# Machine-learning estimates

A neutral Pd monovacancy in SrPdSn (space group No. 62) (palladium-rich environment) was studied in ML-r2SCAN meta-GGA, where its ΔE_f equals 1.6 eV.
Within ML-r2SCAN+rVV10 with HSE06 band edges, Pnma SrHfO3(010) on Fm-3m KF(100) is found to have a valence band offset ΔE_v (positive if lower in KF) of 3.2 eV.
sulfuric acid (H2SO4) (space group No. 19) was studied in ML-r2SCAN+rVV10 (remark: without LO-TO splitting), where its highest phonon wavenumber at q = 0 (without LO–TO splitting) equals 3213 cm^-1.
Cu8Al15SiO32 (space group No. 12) was studied in ML-r2SCAN+U, where its B_0 equals 200 GPa.
β-AlIn0.25Ga0.75O3/β-Al1.25In0.25Ga0.5O3 on β-Al0.25Ga1.75O3(001) was studied in an ML model of a dielectric-dependent hybrid + spin-orbit coupling (remark: this method failed a lab check), where its conduction band offset ΔE_c (positive if lower in β-AlIn0.25Ga0.75O3) equals 0.1 eV.
Within ML-HSE06 hybrid DFT, Hf vacancy in BaHf2O5 (space group Cmcm) (remark: further charges may be stable) is found to have a trap level E_t − E_v (1+/0) of 1.0 eV.
Within ML-r2SCAN meta-GGA, a (001)-oriented surface of PbTa2MoO6 (space group No. 63) is found to have a VBM depth below vacuum of 3.5 eV.
Within ML-r2SCAN meta-GGA, ZrTa6Al4Ru3 (space group No. 3) is found to have a B_0 of 199 GPa.
Sc3Ni6Rh2 (space group No. 155) was studied in ML-r2SCAN, quasi-harmonic to first order, where its mean linear thermal expansion coefficient at 300 K from r2SCAN equals 10 10⁻⁶/K.
Within ML-r2SCAN meta-GGA, a neutral Ni vacancy in Ni5Sn7 (space group I4mm) (Ni-rich) is found to have a ΔE_f of 0.5 eV.
a film of Ta2B on AlP (110) was studied in ML-r2SCAN meta-GGA, where its γ_int equals 1.4 J/m².
CdV2F12 (space group No. 4) was studied in ML-HSE06 hybrid DFT, where its predicted electronic band gap equals 4.8 eV.